These calculated values have been blurred a little, so none is exact

## monoclinic HfO2, Ti substituting for Hf paired with the S-on-O substitution at nearest-neighbour distance
approximate HSE06 results
transition level above valence band (-1/-2): 5.35 eV

## α-Al2O3 in R-3c, C_O-Ti_Al complex
approximate HSE06 results
remark: C_O–Ti_Al(+5) may not be converged; C_O–Ti_Al(+4) may not be converged
transition level for +5/+4 relative to the VBM: 0.77 eV